Estimates, from a fitted model

Columns: ML-estimated band gap energy [eV]; ML-estimated thermal conductivity [W/(m K)]; ML-estimated point of fusion [K]
LuVS4: 1.41 2.5 1440
K6Si2Se6O: 3.08 0.70 950
Rb2Hg3S4 (Ibam): 2.64 0.56 985
Ni2TeMoO7: 2.90 2.0 1259
ZnSiSb2: 1.18 13 944
BaLa2ZnSe5: 2.16 0.76 1595
NdNaSeO: 3.42 2.8 1636
Rb2Ni3(B4O7)4: 4.16 4.5 1344
Tm0.04Tb2.96Ga5O12: 4.75 6.5 2043
Pr2NCl2.7Br0.3: 3.61 1.1 1332
Rh0.92Ir0.08I3: 1.10 1.2 771
Sn0.98In0.02O2: 3.86 69 2134
CaTa2P2O11: 4.23 2.8 1716
SrCa2Mg2Cu3O8: 1.67 2.6 1708
Rh1.92Fe0.08O3: 1.50 13 1638
CsSb2PS8: 2.33 0.9 791
Cs4Zn(PbI4)3: 2.16 0.24 759
Li8Si0.2Ge0.8Te6: 1.54 1.3 992
CsTmGeSe4 (P212121, No. 19): 2.17 0.75 1223
Ag2Sn(AsO3)2 (P-3, No. 147): 2.63 1.1 919
Ba6Se4.5Te0.5S (C2/m, No. 12): 3.12 2.2 1983
Pb4S0.8Br6O0.2: 2.72 0.34 717
CeTbTe3: 0.66 0.8 1714
In3RhO6 (R-3, No. 148): 2.12 6.9 1906